Estimates for ideal, clean interfaces

We ran surrogate r2SCAN+rVV10 on Pnma Cr3C2(001) on P63/mmc Ru(10-10) and found that its work of separation is 5.7 J/m2.

When the rutile-type IrO2(100)/cubic Pd16S7(110) interface is calculated with surrogate r2SCAN+rVV10, the work of separation is 2.41 J/m2.

We ran surrogate r2SCAN+rVV10 on Pbcn Mo2C(010) on P63/mmc Pt2B(0001) and found that its work of separation is 4.07 J/m2.

We ran surrogate r2SCAN+rVV10 on the cubic BeSe(110)/tetragonal Cu2ZnGeS4(110) interface and found that its work of separation is 0.74 J/m2.

When Pnma SrHfO3(001) on P-4m2 InGaP2(100) [zincblende (110)] is calculated with surrogate r2SCAN+rVV10, the work of separation is 1.29 J/m2.

When I4/mmm TiAl3(101) on Im-3m Li(111) is calculated with surrogate r2SCAN+rVV10, the work of separation is 2.09 J/m2.

We ran surrogate r2SCAN+rVV10 on Cmcm Pd3S(110) on Fm-3m LaSb(100) and found that its work of separation is 2.09 J/m2.

When Cmcm TaB(010) on Pm-3m TmIn3(110) is calculated with surrogate r2SCAN+rVV10, the work of separation is 3.49 J/m2.

When the C15 PrPt2(100)/cubic PbSe(100) interface is calculated with surrogate r2SCAN+rVV10 (remark: this method failed a lab check: work of separation), the work of separation is 1.59 J/m2.

When the hexagonal PdTe(10-10)/monoclinic Y2Si2O7(010) interface is calculated with surrogate r2SCAN+rVV10 (remark: this method failed a lab check: work of separation), the work of separation is 0.48 J/m2.

When P-3m1 Sc2C(10-10) on R-3m Bi(0001) is calculated with surrogate r2SCAN+rVV10, the work of separation is 1.66 J/m2.

When the hexagonal WB2(0001)/tetragonal FePt(001) interface is calculated with surrogate r2SCAN+rVV10, the work of separation is 6.32 J/m2.

We ran surrogate r2SCAN+rVV10 on Fd-3m PrPt2(110) on I-42m Cu2CdGeSe4(001) (remark: this method failed a lab check: work of separation) and found that its work of separation is 1.89 J/m2.

When the cubic pyrochlore Ca2Nb2O7(110)/cubic CuCl(110) interface is calculated with surrogate r2SCAN+rVV10, the work of separation is 0.48 J/m2.

We ran surrogate r2SCAN+rVV10 on Pm-3m MgAu(110) on I-43m Pd16S7(110) and found that its work of separation is 2.46 J/m2.

We ran surrogate r2SCAN+rVV10 on the anti-ThCr2Si2-type Gd2BiO2(101)/hexagonal Ti(0001) interface and found that its work of separation is 2.86 J/m2.

When the tetragonal AgAuF4(110)/cubic SrTe(100) interface is calculated with surrogate r2SCAN+rVV10, the work of separation is 0.96 J/m2.

We ran surrogate r2SCAN+rVV10 on the hexagonal LiPd(10-11)/full-Heusler Co2MnAl(111) interface and found that its work of separation is 3.16 J/m2.

We ran surrogate r2SCAN+rVV10 on the orthorhombic K2PtS2(001)/t-ZrO2(100) interface and found that its work of separation is 0.54 J/m2.

When P-3m1 TiTe2(0001) on R3m NiS(11-20) is calculated with surrogate r2SCAN+rVV10, the work of separation is 0.36 J/m2.

We ran surrogate r2SCAN+rVV10 on Im-3 CoSb3(110) on F-43m YNiBi(110) and found that its work of separation is 1.92 J/m2.

When Li(110) on MoB2(10−14) (rhombohedral MoB2 structure) is calculated with surrogate r2SCAN+rVV10 (remark: this method has passed no lab check, and failed one on pairs that react), the work of separation is 2.47 J/m2.

We ran surrogate r2SCAN+rVV10 on P42/mmc PtS(100) on R-3m GaGeTe(0001) and found that its work of separation is 0.7 J/m2.

We ran surrogate r2SCAN+rVV10 on P21/c Pt5Se4(001) on Pnma Cr3C2(100) and found that its work of separation is 2.75 J/m2.

When the bct In(110)/hexagonal VB2(10-12) interface is calculated with surrogate r2SCAN+rVV10, the work of separation is 2.52 J/m2.

We ran surrogate r2SCAN+rVV10 on the CsCl-type VTc(110)/rhombohedral BiAlO3(11-20) interface (remark: this method failed a lab check: work of separation) and found that its work of separation is 3.42 J/m2.

We ran surrogate r2SCAN+rVV10 on the cubic LuRh2(110)/body-centered cubic Nb(110) interface and found that its work of separation is 4.58 J/m2.

When Im-3m Mo(110) on I41/amd YSi2(001) is calculated with surrogate r2SCAN+rVV10, the work of separation is 3.98 J/m2.

We ran surrogate r2SCAN+rVV10 on the hexagonal Hf(0001)/hexagonal YCu5(11-21) interface and found that its work of separation is 3.54 J/m2.

We ran surrogate r2SCAN+rVV10 on the CsCl-type HoRh(110)/cubic BaSnO3(110) interface (remark: this method failed a lab check: work of separation) and found that its work of separation is 2.82 J/m2.

We ran surrogate r2SCAN+rVV10 on the cubic ZrRh3(100)/anosovite-type Ta3N5(001) interface (remark: this method failed a lab check: work of separation) and found that its work of separation is 2.97 J/m2.

We ran surrogate r2SCAN+rVV10 on the rhombohedral perovskite LaCuO3(01-12)/cubic BeSe(110) interface (remark: this method failed a lab check: work of separation) and found that its work of separation is 1.79 J/m2.